Estimated by a model fitted to DFT

{"formula": "Ga(010)/MoC(10−11) (tungsten carbide structure)", "xc": "ML-estimated r2SCAN+rVV10", "remark": "this method has passed no lab check, and failed one on pairs that react", "ideal work of separation [J m-2]": 2.85}
{"formula": "Im-3m Li(110)/P4_2/mnm MoO2(101) interface", "xc": "ML-estimated r2SCAN+rVV10", "ideal work of separation [J m-2]": 2.91}
{"formula": "Bi(0001)/Ga-terminated Ti2GaC(0001) (211 MAX structure)", "xc": "ML-estimated r2SCAN+rVV10", "remark": "this method has passed no lab check, and failed one on pairs that react", "ideal work of separation [J m-2]": 0.77}
{"formula": "Pm-3m ZrIr3(111) on Pm-3m CuAu3(100)", "xc": "ML-estimated r2SCAN+rVV10", "ideal work of separation [J m-2]": 3.62}
{"formula": "Fm-3m Li3Sb(111)/Pnma BaH2(001) interface", "xc": "ML-estimated r2SCAN+rVV10", "ideal work of separation [J m-2]": 0.79}
{"formula": "I4/mmm In(110)/Ibam V6Si5(010) interface", "xc": "ML-estimated r2SCAN+rVV10", "ideal work of separation [J m-2]": 2.15}
{"formula": "Pnma Ru2Si(010)/I4_1/a BaWO4(112) interface", "xc": "ML-estimated r2SCAN+rVV10", "remark": "this method failed a lab check: work of separation", "ideal work of separation [J m-2]": 0.86}
{"formula": "Pm-3m NdCd(110)/I-43d Cu15Si4(110) interface", "xc": "ML-estimated r2SCAN+rVV10", "ideal work of separation [J m-2]": 2.56}
{"formula": "Pm-3m YPd3(111)/P4_2/mnm MoO2(101) interface", "xc": "ML-estimated r2SCAN+rVV10", "ideal work of separation [J m-2]": 2.51}
{"formula": "P6_3/m Nb3S4(10-10)/P6_3/mmc Co(10-11) interface", "xc": "ML-estimated r2SCAN+rVV10", "ideal work of separation [J m-2]": 1.86}
{"formula": "Ag(111)/Nb2C(01−11) (anti-CdI2 structure)", "xc": "ML-estimated r2SCAN+rVV10", "remark": "this method has passed no lab check, and failed one on pairs that react", "ideal work of separation [J m-2]": 2.42}
{"formula": "P2_1/m Ta2Se3(10-1)/P6_3/mmc Ru(0001) interface", "xc": "ML-estimated r2SCAN+rVV10", "ideal work of separation [J m-2]": 1.72}
{"formula": "Cmcm CaAg(111) on P63/mcm Ti5Si3(10-10)", "xc": "ML-estimated r2SCAN+rVV10", "ideal work of separation [J m-2]": 2}
{"formula": "Pm-3m RbGeI3(100)/F-43m InP(100) interface", "xc": "ML-estimated r2SCAN+rVV10", "ideal work of separation [J m-2]": 0.7}
{"formula": "Sr(111)/HfO2(001) (tetragonal zirconia structure)", "xc": "ML-estimated r2SCAN+rVV10", "remark": "this method failed a lab check: a work of adhesion's change between two substrates", "ideal work of separation [J m-2]": 1.27}
{"formula": "Sc(0001)/VC(001) (rock salt structure)", "xc": "ML-estimated r2SCAN+rVV10", "remark": "this method has passed no lab check, and failed one on pairs that react", "ideal work of separation [J m-2]": 3.58}